Estimates for ideal, clean interfaces

crystal, method, remark, work of separation [J/m²]
zinc(0001)/yttrium dihydride (110) interface, surrogate r2SCAN+rVV10, -, 1.5
nickel disilicide (110)/Y₃Ge₅(011) interface, surrogate r2SCAN+rVV10, -, 1.6
Mo₃B₂(201)/copper disulfide (100) interface, surrogate r2SCAN+rVV10, -, 2.7
molybdenum digermanide (001)/titanium diantimonide (101) interface, surrogate r2SCAN+rVV10, -, 2.3
tantalum diarsenide (20-1)/calcium fluoride (111) interface, surrogate r2SCAN+rVV10, this method failed a lab check: work of separation, 0.3
P21/m Ta2Se3(10-1) on Pm-3m SmRh(110), surrogate r2SCAN+rVV10, -, 1.6
Pm-3m CuAu3(111) on Pm-3m SrTl(111), surrogate r2SCAN+rVV10, -, 2
Zr₃AlN(021)/magnesium diboride (10-10) interface, surrogate r2SCAN+rVV10, -, 4.9